Estimated by a model fitted to DFT

ML-predicted HSE06 gives La substituting for Hf next to Mn substituting for Zr in HfZrO4 (Pc) (an ordered alloy) (remark: shallow levels aren't counted) a +1/0 level below the conduction band minimum of 4.69 eV. estimated HSE06 predicts that a complex of a C_O substitution and a Co interstitial in hexagonal La2O3 (P-3m1) (remark: shallow levels aren't counted) has a CBM-referenced depth of ε(+7/+5) of 3.04 eV. estimated HSE06 predicts that Ge in place of one Zr atom next to a Se atom occupying an O site in monoclinic ZrO2 (remark: shallow levels aren't counted) has a depth of the +6/+4 level below the CBM of 4.98 eV. ML-predicted HSE06 predicts that Br at a N site paired with substitutional Ca on the Al sublattice in wurtzite AlN (remark: shallow levels aren't counted) has an energy of the +1/-1 transition below the conduction band bottom of 0.76 eV. ML-estimated HSE06 gives the Y-on-Hf substitution with B on the Hf sublattice as its nearest neighbour in monoclinic HfO2 (P21/c) (remark: shallow levels aren't counted) a charge transition level (+1/0) below the conduction band minimum of 5.18 eV. estimated HSE06 gives the Sb_Mo-Zn_Mo pair in 2H-MoS2 (remark: shallow levels aren't counted) a charge transition level (-2/-3) below the conduction band minimum of 0.33 eV. ML-predicted HSE06 gives substitutional Hf on the Al sublattice next to a Cu interstitial in θ-Al2O3 (remark: shallow levels aren't counted) a 0/-1 level below the conduction band minimum of 0.25 eV. ML-HSE06 predicts that Fe occupying one Ti site as a nearest neighbour of Ca substituting for Ti in anatase TiO2 (remark: shallow levels aren't counted) has a charge transition level (+3/+2) below the conduction band minimum of 3.13 eV. estimated HSE06 hybrid DFT predicts that a pair made of H incorporated on the Si sublattice and an interstitial vanadium atom in 3C-SiC (remark: shallow levels aren't counted) has a transition level ε(0/+1) measured down from the CBM of 0.76 eV. ML-HSE06 gives B on In's site next to Ga on P's site in zinc-blende InP (F-43m) (remark: shallow levels aren't counted) a depth of the +1/0 level below the CBM of 0.74 eV. ML-estimated HSE06 predicts that the Ag_W-Fe_i complex in 2H-WSe2 (remark: shallow levels aren't counted) has an energy of the +1/0 transition below the conduction band bottom of 1.29 eV. estimated HSE06 predicts that the Li_Ce-W_Ce pair in ceria (CeO2) (Fm-3m) (remark: shallow levels aren't counted) has a transition level below conduction band (+2/+1) of 2.71 eV.